Machine-learning estimates, not calculations

compound; symmetry; system; method; result
monoclinic gallium oxide; -; Mo_Ga–Sr_Ga complex; ML-estimated HSE06; association energy (neutral pair from neutral constituents, energy cost of separating the pair) 2.76 eV
4H-silicon carbide; P63mc, #186; Al_Si–N_i complex; estimated HSE06; association energy ((Al_Si-N_i)[+] from Al_Si[0] + N_i[+], energy cost of separating the pair) 1.39 eV
diamond (carbon); -; Ag_C–Be_C complex; ML-HSE06; association energy ((Ag_C-Be_C)[+] from Ag_C[+] + Be_C[0], energy cost of separating the pair) 6.63 eV
alpha-Al2O3; R-3c; Ge on Al's site next to interstitial C; ML-predicted HSE06; association energy ((Ge_Al-C_i)[+] from Ge_Al[+] + C_i[0], energy cost of separating the pair) 0.51 eV
wurtzite GaN; P63mc; Y on Ga's site next to interstitial Be; ML-predicted HSE06; association energy (neutral pair from neutral constituents, energy cost of separating the pair) 0.37 eV
MgO; Fm-3m; In on Mg's site next to Ti on Mg's site; ML-estimated HSE06; association energy (Fermi energy at mid-gap, energy cost of separating the pair) -0.4 eV
monoclinic ordered Hf0.5Zr0.5O2; Pc, #7; La_Hf–Sb_Zr complex, ordered alloy phase; estimated HSE06; association energy ((La_Hf-Sb_Zr)[0] from La_Hf[-] + Sb_Zr[+], energy cost of separating the pair) 0.32 eV
cubic indium oxide; -; V_In–Mn_i complex; surrogate HSE06; association energy (Fermi energy at mid-gap, energy cost of separating the pair) 3.64 eV
monoclinic HfO2; P21/c; Nb on Hf's site next to Ta on Hf's site; surrogate HSE06; association energy (neutral pair from neutral constituents, energy cost of separating the pair) 0.37 eV
monoclinic zirconia; P21/c, #14; Be_Zr–Cu_i complex; ML-HSE06; association energy ((Be_Zr-Cu_i)[3-] from Be_Zr[2-] + Cu_i[-], energy cost of separating the pair) 0.72 eV
rhombohedral perovskite lanthanum aluminate; -; Ca_La–Zr_La complex; ML-estimated HSE06; association energy ((Ca_La-Zr_La)[+] from Ca_La[0] + Zr_La[+], energy cost of separating the pair) 0.18 eV
GaAs (gallium arsenide); -; Ti_Ga–V_As complex; surrogate HSE06; association energy ((Ti_Ga-V_As)[0] from Ti_Ga[+] + V_As[-], energy cost of separating the pair) 0.92 eV
CuAu-I ordered InGaAs2; P-4m2; Te on As's site next to interstitial vanadium (V, which isn't a vacancy), an ordered alloy; ML-estimated HSE06; association energy (neutral pair from neutral constituents, energy cost of separating the pair) -0.1 eV
antiferrodistortive strontium titanate; -; Al_Sr–Cu_Ti complex; ML-predicted HSE06; association energy (Fermi level at the host's own trapped hole's level, energy cost of separating the pair) 0.35 eV
BN; F-43m; Na on B's site next to interstitial H; surrogate HSE06; association energy ((Na_B-H_i)[+] from Na_B[0] + H_i[+], energy cost of separating the pair) 2.3 eV
Si (silicon); -; F_Si–Cl_i complex; ML-estimated HSE06; association energy (Fermi energy at mid-gap, energy cost of separating the pair) 2.23 eV
anatase TiO2; I41/amd; C on O's site next to Nb on Ti's site; ML-HSE06; association energy ((C_O-Nb_Ti)[3+] from C_O[2+] + Nb_Ti[+], energy cost of separating the pair) -0.05 eV
AlN (aluminum nitride); -; Hf_Al–Cl_i complex; ML-estimated HSE06; association energy ((Hf_Al-Cl_i)[+] from Hf_Al[+] + Cl_i[0], energy cost of separating the pair) 0.63 eV
Ge (germanium); -; Al_Ge–Zn_Ge complex; estimated HSE06; association energy ((Al_Ge-Zn_Ge)[3-] from Al_Ge[-] + Zn_Ge[2-], energy cost of separating the pair) -0.93 eV
α-beryllium oxide; -; B_Be–Te_O complex; ML-HSE06; association energy ((B_Be-Te_O)[-] from B_Be[-] + Te_O[0], energy cost of separating the pair) 2.35 eV
beta-silicon nitride; P63/m, #176; Hf_Si–S_N complex; surrogate HSE06; association energy ((Hf_Si-S_N)[0] from Hf_Si[0] + S_N[0], energy cost of separating the pair) 0.91 eV
rutile germanium dioxide; P42/mnm, #136; Na_Ge–H_i complex; ML-HSE06; association energy ((Na_Ge-H_i)[2-] from Na_Ge[3-] + H_i[+], energy cost of separating the pair) 1.9 eV
hafnon (hafnium silicate); -; Zr_Si–H_i complex; ML-estimated HSE06; association energy (neutral pair from neutral constituents, energy cost of separating the pair) 0.43 eV
2H-MoS2; P63/mmc; Ta on Mo's site next to interstitial F; ML-estimated HSE06; association energy (neutral pair from neutral constituents, energy cost of separating the pair) 0.05 eV
ZnO (zinc oxide); -; In_Zn–Li_i complex; ML-HSE06; association energy ((In_Zn-Li_i)[2+] from In_Zn[+] + Li_i[+], energy cost of separating the pair) -0.49 eV
InP (indium phosphide); -; Sr_In–Sr_In complex; ML-estimated HSE06; association energy (Fermi energy at the valence band edge, energy cost of separating the pair) 0.35 eV
zinc-blende Si0.5Ge0.5; -; Au_Ge–Sn_Ge complex, ordered alloy phase; estimated HSE06; association energy (neutral pair from neutral constituents, energy cost of separating the pair) 0.12 eV
hexagonal lanthanum oxide; -; S_O–F_i complex; ML-estimated HSE06; association energy ((S_O-F_i)[5+] from S_O[6+] + F_i[-], energy cost of separating the pair) 2.08 eV